Formula & Space group & Functional & Energy of formation [eV/atom] \\
\hline
Pt$_{3}$IrLa$_{2}$Si$_{4}$ & P$\bar{4}$m2, tetragonal & ML-r2SCAN & -1.17 \\
ScAg$_{12}$ & I4/mmm, tetragonal & ML-r2SCAN & -0.01 \\